# Estimates from a network trained on simulations for materials that may not exist (not calculations)

According to ML-r2SCAN with HSE06 band edges, the ZrIr₃/O-terminated diamond(110) contact (remark: this method failed a lab check) has a barrier height Φ_Bn of 3.6 eV.

According to ML-r2SCAN, amorphous Si–Ca–Y–O–N (22.9 at.% Si, 14.7 at.% Ca, 3.3 at.% Y, 46.7 at.% O and 12.4 at.% N) (remark: a learned potential made the glass) has an estimated electronic gap counting tail states of 3.6 eV.

At the ML-r2SCAN level, a neutral O vacancy in SrB2O4 [Cc] (O-rich) shows a formation energy of 6.0 eV.

According to ML-r2SCAN, the (101̄3) surface of ZnSiN₂ [P6₃mc] has a surface energy γ of 2.1 J m-2.

At the ML-r2SCAN level, ScY₂GaN [P4/mmm] shows a Drude plasma frequency of 3.2 eV.

At the ML-r2SCAN level, Th₄Ni₈W₃N₉ [P3m1] shows a G of 97 GPa.

At the ML-r2SCAN+rVV10 with HSE06 band edges level, the hexagonal Zn(0001)/orthorhombic Cu₃PSe₄(110) interface (remark: this method failed a lab check) shows a barrier height Φ_Bn of 0.4 eV.

According to ML-r2SCAN, Mg₂RhPd [P4/mmm] has a Drude plasma frequency of 5.7 eV.

At the ML-r2SCAN+rVV10 level, As₄S₆ [P2₁/c] shows an average LTC at room temperature excluding isotope scattering, from r2SCAN Boltzmann transport calculations of 3 W m⁻¹ K⁻¹.

At the ML-r2SCAN+rVV10 level, ZrSe₂O₈ [C2/m] shows a bulk modulus of 30 GPa.

According to ML-r2SCAN, the (001) surface of CaLa3B4C4 [P212121] has a work function of 2.4 eV.

According to ML-r2SCAN, a GaZr gate electrode on a-Al₂O₃, with 2 interfacial O atoms per nm² (remark: a learned potential made the glass; this method failed a lab check) has a metal gate effective work function of 3.9 eV.

At the ML-r2SCAN+U level, Mg₂₄Ni₇PbS₈O₂₄ [P2] shows an estimated band gap of 1.2 eV.

According to ML-r2SCAN, the (001) surface of DyNi2Si2 [I4/mmm] has a work function of 2.8 eV.

According to ML-r2SCAN+rVV10, single-layer h-BN contacted by MoSi₂(110) has a work of separation without relaxation of 0.4 J m-2.

According to ML-HSE06, BaCeSe₂S [Pnma] has an estimated band gap of 1.6 eV.

According to ML-r2SCAN+rVV10, cubic AgCl(100) on hexagonal Ti₃Al(0001) (remark: this method failed a lab check) has an ideal work of separation of 2.7 J m-2.

According to ML-r2SCAN, quasi-harmonic to first order, MoTa₃Ga₂ [Fmm2] has an average linear CTE at room temperature (r2SCAN) of 7 10⁻⁶/K.

At the ML-r2SCAN+U level, Sr₂LaFe₃O₈ [P4/mmm] shows a bulk modulus of 149 GPa.

At the ML-HSE06 level, amorphous Si–Ta–Sc–O (19.8 at.% Si, 9.1 at.% Ta, 3.6 at.% Sc and 67.6 at.% O) (remark: a learned potential made the glass) shows an estimated electronic gap counting tail states of 5.2 eV.

According to ML-r2SCAN+rVV10, cubic CaTe(100) on tetragonal Ba₄As₂O(001) (remark: this method failed a lab check) has an ideal work of separation of 0.6 J m-2.

According to ML-PBEsol, the (021) surface of Y₄AlS₃ [Cmmm] has a work function of 3.0 eV.

According to ML-HSE06, amorphous Sb25Ge24As5Se46 (remark: a learned potential made the glass) has an estimated energy gap excluding band tails of 1.6 eV.

At the ML-r2SCAN level, a dilute Al solute in Ti [P6/mmm] shows a heat of solution ΔH_sol from the pure element of -0.9 eV.

At the ML-r2SCAN level, the (001) surface of LaAlO₃ [Pnma] (from the bulk band edges) shows an ionization potential of 6.6 eV.

According to ML-HSE06+SOC, the GaAs₀.₁₈₇₅Sb₀.₈₁₂₅/Al₀.₆₈₇₅Ga₀.₃₁₂₅As₀.₄₃₇₅Sb₀.₅₆₂₅ heterojunction on GaAs₀.₁₂₅Sb₀.₈₇₅(001) (remark: this method failed a lab check) has a CBO (Al₀.₆₈₇₅Ga₀.₃₁₂₅As₀.₄₃₇₅Sb₀.₅₆₂₅ − GaAs₀.₁₈₇₅Sb₀.₈₁₂₅) of 0.4 eV.

At the ML-r2SCAN+rVV10 level, Cd(0001) on a Bi₂O₃(010) substrate (remark: this method failed a lab check) shows an ideal work of separation of 0.5 J m-2.

At the ML-r2SCAN level, the (121) surface of ZrTaOs [Imma] shows a surface energy γ of 2.7 J m-2.

At the ML model of a dielectric-dependent hybrid+SOC level, the SrHfO₃/K₀.₅Na₀.₅Ta₀.₅Sb₀.₅O₃ heterojunction on SrHf₀.₇₅Sn₀.₂₅O₃(001) (remark: this method failed a lab check) shows a VBO (SrHfO₃ − K₀.₅Na₀.₅Ta₀.₅Sb₀.₅O₃) of -0.1 eV.

According to ML-r2SCAN+rVV10, Cu₂MnHfS₄ [Cc] has an electron band mass of 1.1 mₑ.

According to ML-r2SCAN, quasi-harmonic to first order, CsRbTaVN₄ [I4̄] has an average linear CTE at room temperature (r2SCAN) of 5 10⁻⁶/K.

At the ML-r2SCAN with HSE06's shift level, amorphous Si–Zr–Al–B–O–N (18.7 at.% Si, 9.2 at.% Zr, 7.3 at.% Al, 3.1 at.% B, 42.6 at.% O and 19.1 at.% N) (remark: a learned potential made the glass; this method failed a lab check) shows an estimated optical gap E_opt from Tauc extrapolation of 4.1 eV.